Estimates from a network trained on simulations for possibly hypothetical materials.

Q: What does ML-r²SCAN give for LaSrOS₂ in No. 129?
A: The volume is 23.6 Å³ per atom.

Q: What does ML-r2SCAN+rVV10 give for Mg12TeSO10 in P63/mmc?
A: The volume is 11.6 Å³ per atom.

Task: estimate the ML-r²SCAN result for Rb6CdF8 in Fm-3m.
Answer: volume 22.8 Å³ per atom

Task: estimate the ML-r²SCAN result for PtCu5Ir6 in Immm.
Answer: volume 13.3 Å³ per atom